At the ML-r²SCAN+rVV10 level, 1L Bi$_2$Te$_3$ on a Rh(111) electrode shows a W$_{ad}$ (unrelaxed) of 1.89 J/m².
At the ML-r²SCAN with HSE06 band edges level, Ni3Ge on 6H-SiC(0001) (remark: this method failed a lab check) shows a Schottky barrier to the conduction band of 1.20 eV.
At the ML-PBE0 level, AlSc$_2$RaPO$_8$ in Pnma, #62 shows a high-frequency dielectric constant of 3.24.
At the ML-DFT (r2SCAN) level, Pb$_4$Pd$_4$RhHf$_4$ (100) in P$\bar{4}$3m, #215 shows an E$_{surf}$ of 1.33 J/m².
According to ML-DFT (r2SCAN), the (010) surface of AuIrIn4 in Pmma has an E$_{vac}$ − E$_F$ of 4.21 eV.
At the ML-r²SCAN on a learned potential's paths level, Cu vacancy migration in CuH$_3$C$_5$O$_3$Se in P$\bar{1}$, #2 (ion charge: 1, path: the easiest) shows a migration energy of 0.87 eV.
At the ML-r²SCAN+rVV10 with HSE06 band edges level, a TaO$_2$(110) contact on ZnGeO$_3$(0001) (remark: this method failed a lab check) shows a Schottky barrier to the conduction band of 0.47 eV.
At the ML-hybrid DFT (HSE06) level, melt-quenched amorphous aluminum silicon scandium oxide (Al$_{0.65}$Si$_{0.21}$Sc$_{0.14}$O$_{1.605}$) (remark: a learned potential made the glass) shows an estimated band gap E$_g$ including band-tail states of 5.52 eV.